Surrogate-model predictions

compound, method, remark, work of separation (WoS) [J/m^2]
film of Mo2N(100) on Tc(10-10), estimated r2SCAN+rVV10, -, 4.29
film of ZrRu(100) on CaMg2N2(10-11), estimated r2SCAN+rVV10, this method failed a lab check: work of separation, 2.01
film of Mg(0001) on bcc W(111), estimated r2SCAN+rVV10, -, 2.85
film of Mo(100) on RbSmS2(0001), estimated r2SCAN+rVV10, this method failed a lab check: work of separation, 0.34
film of Nb3Se4(10-10) on K2PtCl4(001), estimated r2SCAN+rVV10, this method failed a lab check: work of separation, 0.81
film of HfB12(110) on β-W(100), estimated r2SCAN+rVV10, -, 5.49
film of Na(110) on Mo3B2(201), estimated r2SCAN+rVV10, -, 1.52
P63/mmc Zr(10-11) on Pca21 PtGeSe(010), estimated r2SCAN+rVV10, this method failed a lab check: work of separation, 2.99